Rough figures, taken from calculations and perturbed at random.

We report the approximate hybrid DFT (HSE06) Eb for neutral defects (positive = bound) for the lithium–boron complex (Li(Al)–B(Al)) in wurtzite AlN as about 0.76 eV.
The Eb for neutral defects (positive = bound) that approximate hybrid DFT (HSE06) assigns to the hydrogen–silicon complex (H(i)–Si(B)) in cubic BAs (F-43m) is about 2.07 eV.
With approximate hybrid DFT (HSE06), the Eb for neutral defects (positive = bound) for the vacancy–beryllium complex (V(N)–Be(B)) in h-BN is about 5.78 eV.
For reference, the approximate hybrid DFT (HSE06) Eb for neutral defects (positive = bound) for Sr on La's site next to a vacancy of La in hexagonal La2O3 (P-3m1) (remark: the host may rearrange around Sr_La–v_La(0); the host may rearrange around v_La(0)) is about 0.94 eV.
The Eb for neutral defects (positive = bound) for the calcium–calcium complex (Ca(La)–Ca(La)) in rhombohedral AlLaO3 (R-3c), according to approximate hybrid DFT (HSE06), is about 0.4 eV.
The approximate hybrid DFT (HSE06) data give the Eb for neutral defects (positive = bound) for Al on Ga's site next to Zn on Ga's site in wurtzite GaN (P63mc) as 0.21 eV.
Approximate hybrid DFT (HSE06) Eb for neutral defects (positive = bound) for the oxygen–nitrogen complex (O(i)–N(Ge)) in alpha-Ge: 0.82 eV.
System: the lanthanum–lanthanum complex (La(Zr)–La(Zr)) in zircon (ZrSiO4); functional: approximate hybrid DFT (HSE06); Eb for neutral defects (positive = bound): about -0.1 eV.
For the germanium–carbon complex (Ge(Si)–C(Si)) in low quartz (SiO2), we find the approximate hybrid DFT (HSE06) Eb for neutral defects (positive = bound) to be about 0.11 eV.
Approximate hybrid DFT (HSE06) puts the Eb for neutral defects (positive = bound) for the titanium–nitrogen complex (Ti(Hf)–N(O)) in hafnon (HfSiO4) at 0.4 eV.
The approximate hybrid DFT (HSE06) data give the Eb for neutral defects (positive = bound) for the titanium–tin complex (Ti(Ga)–Sn(Ga)) in monoclinic Ga2O3 as about 0.5 eV.
Modelling the vacancy–sodium complex (V(Sn)–Na(Sn)) in tetragonal SnO with approximate hybrid DFT (HSE06), one finds that the Eb for neutral defects (positive = bound) is about -0.45 eV.
For the Eb for neutral defects (positive = bound) of the lithium–carbon complex (Li(Al)–C(N)) in wurtzite AlN (P63mc) (remark: C_N–Li_Al can rearrange into a lower defect), approximate hybrid DFT (HSE06) yields about 1.35 eV.
With exchange and correlation described by approximate hybrid DFT (HSE06), the Eb for neutral defects (positive = bound) for the strontium–hafnium complex (Sr(La)–Hf(Al)) in rhombohedral AlLaO3 (R-3c) is 4.8 eV.
The Eb for neutral defects (positive = bound) for the beryllium–beryllium complex (Be(B)–Be(B)) in cubic BAs (F-43m), according to approximate hybrid DFT (HSE06), is about -0.4 eV.
For a system consisting of the hydrogen–vacancy complex (H(i)–V(O)) in wurtzite BeO (P63mc), the approximate hybrid DFT (HSE06) Eb for neutral defects (positive = bound) is about 2.62 eV.
